ML-r²SCAN gives a BaRu electrode on a-ZrO2 (remark: a learned potential made the glass; this method failed a lab check) an eWF of 3.55 eV.
ML-r²SCAN gives a crystalline CdMoC2 electrode on a-ZrO2 (remark: a learned potential made the glass; this method failed a lab check) an eWF of 3.97 eV.
ML-r²SCAN predicts that an AgTi electrode on a-Al2O3 (remark: a learned potential made the glass; this method failed a lab check) has an eWF of 3.83 eV.
ML-r²SCAN gives a crystalline NiHf electrode on a-Al2O3, with 2 interfacial O atoms per nm² (remark: a learned potential made the glass; this method failed a lab check) an eWF of 3.73 eV.